1. monolayer ZrS2 on NiSi2(110): ML-r2SCAN+rVV10 with HSE06 band edges (remark: this method failed a lab check) electron injection barrier 0.35 eV
2. amorphous La73Ta27 oxide: ML-r2SCAN (remark: a learned potential made the glass) static dielectric constant 23.9